Predictions of a model fitted to DFT for materials that may not exist (not calculations):

WBe3N4 [Pmc2_1, No. 26] was studied in ML-r2SCAN meta-GGA, where its r2SCAN electronic dielectric constant equals 5.75.
Pm-3n Nb3Sn(111) on F-43m BAs(111)B was studied in ML-r²SCAN+rVV10 with HSE06 band edges (remark: this method failed a lab check), where its n-type Schottky barrier equals 1.21 eV.
Barium dissolved at low concentration in body-centered cubic tantalum metal was studied in ML-r2SCAN meta-GGA, where its enthalpy of solution from the pure element equals 5.01 eV.
Within ML-r2SCAN meta-GGA, a-Si0.72Ca0.17Mg0.11O0.21N1.01 (remark: a learned potential made the glass) is found to have a static relative permittivity εr of 10.1.